Learned estimates of DFT results (not first-principles results):

With ML-G0W0 with spin-orbit coupling, we obtain for Ge3N4 [I-43d, no. 220] an estimated energy gap of 3.69 eV.
Calculations on K8Sb2Te [Immm, no. 71] with ML-HSE06 yield an estimated energy gap of 1.29 eV.
Calculations on C26H32Cl2GaN4O2 [P-1, no. 2] with ML-HSE06 yield an estimated energy gap of 3.03 eV.
Calculations on CrTi4O11 [P-1, no. 2] with ML-HSE06 yield an estimated energy gap of 2.82 eV.
Calculations on ZrCO4 [C2] with ML-DD-RSH-CAM with spin-orbit coupling yield an estimated energy gap of 7.10 eV.
Calculations on AlCo2Ni8Pt2Rh [P4/mmm, no. 123] with ML-HSE06 yield an estimated energy gap of 0.00 eV.
With ML-HSE06, we obtain for Na2AlNb2N5 [P3m1] an estimated energy gap of 1.48 eV.
Calculations on SrCo(SO4)2 [R-3, no. 148] with ML-HSE06 yield an estimated energy gap of 5.07 eV.
Calculations on C12H12AgBi3O3S [P-1, no. 2] with ML-HSE06 yield an estimated energy gap of 2.90 eV.
Calculations on KGeAs [R3m, no. 160] with an ML model of an optimally tuned hybrid with spin-orbit coupling yield an estimated energy gap of 1.20 eV.
Calculations on Mg3Po2Te [Pmmn, no. 59] with ML-HSE06 yield an estimated energy gap of 1.86 eV.
Calculations on NiHf2S4 [Fd-3m] with ML-HSE06 yield an estimated energy gap of 0.47 eV.